Rough figures, taken from calculations and perturbed at random

4H-SiC, fluorine atom occupying a carbon site paired with silicon at a carbon site by approximate HSE06 → thermodynamic charge transition level (0/-1) from the valence band 2.78 eV
monoclinic HfO2, W_Hf-O_i pair by approximate HSE06 → transition level above valence band (0/-1) 2.58 eV
wurtzite GaN, complex of manganese in place of one gallium atom and a vacancy on the gallium site by approximate HSE06 → location of ε(-2/-3) above the valence band edge 2.18 eV
HfZrO4 (space group Pc), Si_Hf-W_Hf complex, an ordered alloy by approximate HSE06 (remark: some electrons of Si_Hf–W_Hf(-3) may be the host's own; some electrons of Si_Hf–W_Hf(-6) may be the host's own; Si_Hf–W_Hf(-6) may not be converged; the host may rearrange around Si_Hf–W_Hf(-6)) → E(-3/-6) − E_VBM 4.91 eV
wurtzite AlN (space group P63mc), first-neighbour pair formed by O substituting for N and a single Sc atom replacing Al by approximate HSE06 → +1/0 thermodynamic level (from VBM) 4.87 eV
cubic diamond (C), O_C-O_C complex by approximate HSE06 → E(-1/-2) − E_VBM 4.83 eV
alpha-quartz SiO2, Al on the Si sublattice directly beside the H_i defect by approximate HSE06 → location of ε(+1/0) above the valence band edge 0.52 eV
theta-Al2O3, O vacancy by approximate HSE06 → transition level above valence band (0/-1) 5.74 eV